Cd2CuInS4 in I-42m, tetragonal, S monovacancy, growth conditions most conducive to defect formation
functional: ML-r2SCAN with HSE06 band edges
remark: further charges may be stable
energy of defect formation with the Fermi level at the gap centre: 1.5 eV

Lu2O11Ti4 in C2/c, monoclinic, substitutional In on the Ti site, growth conditions most conducive to defect formation
functional: ML-r2SCAN with HSE06 band edges
remark: further charges may be stable
energy of defect formation with the Fermi level at the gap centre: 1.0 eV

Sb2Se3 in C2/m, monoclinic, Se-on-Sb antisite defect, growth conditions most conducive to defect formation
functional: ML-r2SCAN+rVV10 with HSE06 band edges
remark: further charges may be stable
energy of defect formation with the Fermi level at the gap centre: 0.8 eV

Be5Si2N6 in C2/c, Si vacancy
functional: an ML model of the study of a defect (r2SCAN, against HSE06's band edges, with one trapped carrier's self-interaction removed)
remark: further charges may be stable
defect formation energy E_f (EF at midgap, most favorable chemical potentials): 6.2 eV